All results below come from a machine-learned surrogate that estimates what the named method would give; none is a calculation or measurement. Some random noise has been added.

For a defect pair of Nb at an interstitial site and substitutional Cr in diamond cubic Si (Fd3̄m), the pair binding energy for neutral pair from neutral constituents (positive means attraction) expected from ML-estimated hybrid DFT (HSE06) is 2.3 eV.
The entry for the first-neighbour pair formed by copper occupying one W site and an extra hydrogen atom on the monolayer in ML WS2 (remark: all defects neutral) records the ML-estimated hybrid DFT (HSE06) pair binding energy as 2.5 eV.
What does ML-estimated hybrid DFT (HSE06) give for the binding energy of the complex for neutral defects (positive means attraction) of Li on Si's site next to interstitial Al in diamond cubic Si (Fd-3m)? about 4.6 eV.
For the pairing energy (isolated defects minus complex) for neutral defects for a Si atom occupying a Hf lattice site adjacent to a Ga atom occupying a Hf lattice site (SiHf–GaHf) in ordered Hf₀.₅Zr₀.₅O₂ (#7, long-range-ordered alloy), the ML-estimated hybrid DFT (HSE06) value is 0.75 eV.
Here the association energy for neutral pair from neutral constituents (> 0 is attractive) for the B(Ti)-N(O) complex in rutile titanium(IV) oxide is given by ML-estimated hybrid DFT (HSE06) as about 0.1 eV.
Based on ML-estimated DFT (r2SCAN), the segregation energy for substitutional antimony where Mo3Si meets Ge(100) (remark: an idealized interface) is estimated at -0.88 eV.
The incremental binding energy (separate cluster and interstitial minus the combined complex, all neutral) obtained with ML-estimated hybrid DFT (HSE06) for interstitial zinc attached to a complex of one vacancy and three Te on adjoining lattice sites in diamond cubic Si (Fd-3m) is 2.5 eV.
For B on Hf's site next to Cr on Hf's site in HfO2 (Pca21), the binding energy (neutral defects, positive if bound) at the ML-estimated hybrid DFT (HSE06) level of theory is 1.12 eV.
In the ML-estimated DFT (r2SCAN) description of one nitrogen atom in an interstitial position at the boundary between SiGe(110) and a film of Gd (remark: an idealized interface), the minimum segregation energy (interface minus semiconductor interior, at the most favourable site) is -3.9 eV.
Evaluating the neutral-state binding energy for yttrium substituting for W and selenium occupying one S site in adjacent positions in the ML WS2 lattice with ML-estimated hybrid DFT (HSE06) gives about 0.46 eV.
Result for the Ag-Ru pair (Ag_Si–Ru_i) in zincblende SiGe (#216, compositionally ordered alloy), ML-estimated hybrid DFT (HSE06) level, binding energy (positive if they attract) (between neutral defects): about 1.94 eV.
Note that the ML-estimated hybrid DFT (HSE06) pair binding energy (positive means attraction) for neutral defects for the (B_Cd + N_i) complex in CdTe (cadmium(II) telluride) is about 3.13 eV.
ML-estimated hybrid DFT (HSE06) predicts the stepwise interstitial binding energy for a single fluorine interstitial attached to a vacancy decorated with four C on adjacent substitutional sites in diamond-cubic Ge (Fd-3m) (remark: all defects neutral) to be 1.6 eV.
What does ML-estimated hybrid DFT (HSE06) give for the binding energy (positive if they attract) (between neutral defects) of the Fe–Sc complex (Fe_{i}–Sc_{i}) in cubic Sc2O3 (Ia-3, No. 206)? about 0.21 eV.
We report the ML-estimated r2SCAN+rVV10 work of separation after relaxation for Nb(110) on HfO2(-111) (baddeleyite type) with a sheet density of 3.4e14 nitrogen atoms per cm² trapped beneath the film (remark: this method failed a lab check: a work of adhesion's change between two substrates) as 1.9 J/m^2.
